Sc2Co2Ge in Immm by ML-r2SCAN meta-GGA => vibrational free energy at 50 K 33.3 meV/atom
YAg3La2Se6 in P-1 by ML-r2SCAN meta-GGA => vibrational free energy at 50 K 18.9 meV/atom
Al5O6(AsO4) in Pmn21 by ML-r2SCAN meta-GGA => vibrational free energy at 50 K 90.4 meV/atom
Cs3Ga6H12Se4Br in P63mc by ML-r2SCAN meta-GGA => vibrational free energy at 50 K 106.1 meV/atom
Ca10Ti9H4O26 in Pm by ML-r2SCAN meta-GGA => vibrational free energy at 50 K 76.9 meV/atom
Al(SO4)F in C2/c by ML-r2SCAN meta-GGA => vibrational free energy at 50 K 99.4 meV/atom
Y2MnGeO6 in P21/c by ML-r2SCAN+U => vibrational free energy at 50 K 63.7 meV/atom
AgSnF6 in P-1 by ML-r2SCAN meta-GGA => vibrational free energy at 50 K 48.3 meV/atom
SrCa5S6 in C2/m by ML-r2SCAN meta-GGA => vibrational free energy at 50 K 35.8 meV/atom
Mg2SnO4 in Fd-3m by ML-r2SCAN meta-GGA => vibrational free energy at 50 K 72.0 meV/atom
Zr4SiP2O15 in P-3 by ML-r2SCAN+U => vibrational free energy at 50 K 86.5 meV/atom
Cs5Fe3B2O10 in Cm by ML-r2SCAN+U => vibrational free energy at 50 K 64.8 meV/atom